Estimates from a network trained on simulations for known or invented materials.

ML-RPBE run on I2SbAs in I-42d, (110) surface finished: RPBE adsorption energy of H = 0.67 eV
ML-r2SCAN run on C8F8(1 0 0) slab in No. 88 finished: adsorption energy of CO calculated with the r²SCAN functional = -0.28 eV
an ML model of the study of adsorption in HSE06+D4 (starting from r2SCAN+rVV10's structures) run on Hf2Be6H(1 1 1) slab in No. 225 finished: HSE06+D4 adsorption energy of oxygen = -2.92 eV
ML-RPBE run on Pd8Cu3Ga4Sn2Ge2(0 0 1) slab in No. 1 finished: RPBE adsorption energy of H = 0.13 eV